Properties predicted by machine learning for real and hypothetical materials:

We ran ML-DFT-r2SCAN on LaAu3Al4 in No. 123 and found that its plasma energy is 5.64 eV.